Estimates for ideal, clean interfaces

| Formula | Method | Remark | Interfacial work of separation [J m⁻²] |
|---|---|---|---|
| YMg(100)/Ti₂AlN(0001) | ML-predicted r²SCAN+rVV10 | - | 2.96 |
| HfN(100)/Ra(100) | ML-predicted r²SCAN+rVV10 | - | 0.66 |
| BaAu₂P₄(011)/BAs(111)B | ML-predicted r²SCAN+rVV10 | - | 1.59 |
| SrPd₅(11-21)/Ni₃Sn₄(100) | ML-predicted r²SCAN+rVV10 | - | 2.78 |
| NbSb₂(10-1)/Zr₂N₂S(0001) | ML-predicted r²SCAN+rVV10 | this method failed a lab check: work of separation | 0.56 |
| Cu₃Au(100)/AuZn(111) | ML-predicted r²SCAN+rVV10 | - | 2.96 |
| CdZnTe₂(001) [zincblende (100)]/Zn₂SnO₄(001) [spinel (100)] | ML-predicted r²SCAN+rVV10 | - | 1.2 |
| Pb₂ZrTiO₆(110) [perovskite (100)]/Sr₃Sn₂O₇(100) | ML-predicted r²SCAN+rVV10 | - | 2.81 |
| ZnGa₂O₄(110)/Xe(110) | ML-predicted r²SCAN+rVV10 | - | 0.29 |
| YCu₅(10-10)/GaSe(0001) [P6₃/mmc] | ML-predicted r²SCAN+rVV10 | this method failed a lab check: work of separation | 0.78 |
| P4/mmm NbRu(101) on Pm-3m NbO(100) | ML-predicted r²SCAN+rVV10 | - | 4.62 |
| TiB(001)/Ga₄GeO₈(001) | ML-predicted r²SCAN+rVV10 | this method failed a lab check: work of separation | 4.14 |
| Nb₅Ge₃(211)/α-W(110) | ML-predicted r²SCAN+rVV10 | - | 4.59 |
| Fm-3m Al(100) on P42/mnm CoGa3(001) | ML-predicted r²SCAN+rVV10 | - | 2.74 |
| NbTe₄(100)/Nb₃B₄(001) | ML-predicted r²SCAN+rVV10 | - | 2.61 |
| CaAg(010)/NbSb₂(20-1) | ML-predicted r²SCAN+rVV10 | - | 1.61 |
| Rh₂P(111)/GaAs(111)A | ML-predicted r²SCAN+rVV10 | this method failed a lab check: work of separation | 1.86 |
| ZrIr₃(111)/FeNi₃(111) | ML-predicted r²SCAN+rVV10 | - | 4.47 |
| Ir₃Ge₇(100)/AuSn(10-10) | ML-predicted r²SCAN+rVV10 | - | 1.51 |
| W₂C(101)/LaPb₃(111) | ML-predicted r²SCAN+rVV10 | - | 2.67 |
| P63/mmc Sr(0001) on I41/amd ThCl4(100) | ML-predicted r²SCAN+rVV10 | this method failed a lab check: work of separation | 0.59 |
| Pt₂Ge₃(100)/Ni₂Si(101) | ML-predicted r²SCAN+rVV10 | - | 2.85 |
| P4/mmm MnIr(112) on Fm-3m CdF2(110) | ML-predicted r²SCAN+rVV10 | this method failed a lab check: work of separation | 1.88 |
| HfIr₃(111)/ZrIr₃(100) | ML-predicted r²SCAN+rVV10 | - | 5.27 |
| RhSi(100)/LiRhO₂(10-14) | ML-predicted r²SCAN+rVV10 | this method failed a lab check: work of separation | 1.9 |
| Ni₃Ge(100)/Bi₂Ru₂O₇(100) | ML-predicted r²SCAN+rVV10 | - | 2.45 |
| FeB-structured TiB(210) with a Ni(111) overlayer | ML-predicted r²SCAN+rVV10 | this method has passed no lab check, and failed one on pairs that react | 4.77 |
| NdMg₂(111)/Hf₂S(0001) | ML-predicted r²SCAN+rVV10 | - | 2.64 |
| P4/mmm TaRu(101) on Fm-3m TaN(100) | ML-predicted r²SCAN+rVV10 | - | 4.07 |
| Sc₂C(0001)/MgPSe₃(0001) | ML-predicted r²SCAN+rVV10 | this method failed a lab check: work of separation | 2.73 |
| Pm-3m TmAu(100) on C2/m CoGe(001) | ML-predicted r²SCAN+rVV10 | - | 3.65 |
| Nb₃B₄(101)/La₂BiO₂(101) | ML-predicted r²SCAN+rVV10 | - | 2.11 |